These calculated values have been blurred a little, so none is exact

Calculations on diffusion of Si-site N via Si vacancies in 3C-SiC [#216] (singly negative, unpaired electrons: 2) with approximate r2SCAN yield a migration energy (E<sub>m</sub>) for three-dimensional transport of 6.29 eV.

Calculations on a defect pair of an As dopant on a N site and a C dopant on a Ga site (AsN–CGa) in hexagonal GaN with approximate HSE06 (remark: As_N–C_Ga(+5) may not be converged; As_N–C_Ga can rearrange into a lower defect) yield a pairing energy (> 0 is attractive) for (As<sub>N</sub>–C<sub>Ga</sub>)<sup>•••••</sup> from As<sub>N</sub><sup>•</sup> + C<sub>Ga</sub><sup>••</sup> + 2 h⁺ of 1.81 eV.

With approximate HSE06, we obtain for F on O's site next to Ti on Hf's site in HfZrO4 [Pc] (an ordered alloy) a (+/2+) thermodynamic transition level above the valence band edge of 1.14 eV.

With approximate HSE06, we obtain for Ca on Al's site next to interstitial H in wurtzite AlN [P63mc] a pairing energy (> 0 is attractive) for neutral defects of 4.75 eV.

With approximate r2SCAN, we obtain for B hopping between interstitial positions in hcp Co [#194] a (0 0 1) in-plane migration barrier of 0.67 eV.

Calculations on a vacancy of Si next to a vacancy of Si in diamond cubic Si [Fd-3m] with approximate HSE06 yield a (-/0) thermodynamic transition level above the valence band edge of 0.32 eV.

With approximate HSE06, we obtain for a defect pair of a Se dopant on a P site and a Si dopant on an In site (SeP–SiIn) in zincblende InP [#216] (remark: at or just beyond a band edge in HSE06) a (0/2+) thermodynamic transition level below the conduction band edge of 0.39 eV.

Calculations on Li migration by the interstitial mechanism in C [Fd-3m] (diamond-cubic, charge +1) with approximate HSE06 yield a migration energy (E<sub>m</sub>) for three-dimensional transport of 1.8 eV.

With approximate HSE06, we obtain for a defect pair of a Ti dopant on an In site and a H interstitial (Ti<sub>In</sub>–H<sub>i</sub>) in c-In<sub>2</sub>O<sub>3</sub> a pairing energy (> 0 is attractive) for (Ti<sub>In</sub>–H<sub>i</sub>)<sup>••</sup> from Ti<sub>In</sub><sup>•</sup> + H<sub>i</sub><sup>•</sup> of 0.22 eV.

Calculations on a defect pair of a Ti dopant on a Hf site and a Hf vacancy (TiHf–VHf) in ferroelectric orthorhombic HfO<sub>2</sub> with approximate HSE06 (remark: Ti_Hf–v_Hf(-5) may not be converged; Ti_Hf–v_Hf(-6) may not be converged; Ti_Hf–v_Hf can rearrange into a lower defect) yield a (6-/5-) thermodynamic transition level above the valence band edge of 5.85 eV.

With approximate HSE06, we obtain for a defect pair of a Be dopant on a B site and a Be dopant on a B site (BeB–BeB) in h-BN a pairing energy (> 0 is attractive) for (Be<sub>B</sub>–Be<sub>B</sub>)<sup>×</sup> from Be<sub>B</sub><sup>×</sup> + Be<sub>B</sub><sup>×</sup> of 0.81 eV.

With approximate HSE06, we obtain for F on O's site next to a vacancy of La in rhombohedral LaAlO3 [R-3c] a pairing energy (> 0 is attractive) for neutral defects of 5.27 eV.